These calculated values have been blurred a little, so none is exact

approximate HSE06 predicts that a single C atom replacing O and C occupying one O site on neighbouring sites in α-Al2O3 [R-3c] (remark: a level of C_O–C_O may be missing) has a transition level for +1/0 relative to the VBM of 4.09 eV.